Ca4AlN (space group Cmcm)
functional: ML-r2SCAN+rVV10
formation energy from the elements: -0.6 eV per atom

Ba3Al4Zn4 (space group No. 217)
functional: ML-r2SCAN meta-GGA
unscreened plasma frequency: 2.9 eV

Nb (space group Im-3m), dilute Ti solute
functional: ML-r2SCAN meta-GGA
impurity solution energy relative to its pure element: 0.2 eV

Cs3La3TiS8 (space group R-3m)
functional: ML-r2SCAN+rVV10
estimated VBM–CBM gap: 1.8 eV

AlNbO4 (space group No. 12), aluminum vacancy hopping, ion charge: 3, path: the easiest
functional: ML-r2SCAN on a learned potential's paths
migration barrier: 1.9 eV

KCoMn2O6 (space group No. 63), hydrogen at an interstitial site, Δμ at the growth limit of lowest defect ΔH_f
functional: ML-r2SCAN with HSE06 band edges
remark: further charges may be stable
E_form (E_F at midgap): 0.5 eV

Ca5Ag2 (space group No. 15)
functional: ML-r2SCAN meta-GGA
unscreened plasma frequency: 3.0 eV

In2GaMgSb4 (space group No. 82), (110)-oriented surface
functional: ML-r2SCAN meta-GGA
surface energy γ: 0.5 J/m²

Sc2Ta4ZnGa3C4 (space group No. 81)
functional: ML-r2SCAN meta-GGA
formation energy from the elements: -0.6 eV per atom

ZnTmAsSe (space group No. 160), (01-18)-oriented surface
functional: ML-r2SCAN meta-GGA
surface energy γ: 0.6 J/m²

SrV2O6 (space group No. 62)
functional: ML-HSE06 hybrid DFT
static dielectric constant ε_0: 16

amorphous Ge5P16Te53S26 (at.%)
functional: ML-r2SCAN+rVV10
remark: a learned potential made the glass
density: 4.5 g/cm³

Mo(110)/Al-terminated AlB2(0001) interface
functional: ML-r2SCAN+rVV10
remark: this method failed a lab check
separation work: 4.4 J/m²

HfV2As4Rh (space group No. 38)
functional: ML-r2SCAN meta-GGA
shear modulus: 74 GPa

FeScSe3 (space group P-1)
functional: ML-r2SCAN+rVV10
estimated VBM–CBM gap: 0.5 eV

TlYThTe4 (space group No. 10)
functional: ML-r2SCAN+rVV10
mean κ_lat at 300 K with no phonon–isotope scattering (r2SCAN phonon BTE): 1.0 W/mK